# A fitted model's guesses for real and hypothetical materials (not first-principles results)

With ML-r2SCAN+rVV10, we obtain for tetragonal CuMnAs (001) on tetragonal ThOSe (001) (remark: this method failed a lab check) a work of separation of 1.44 J/m².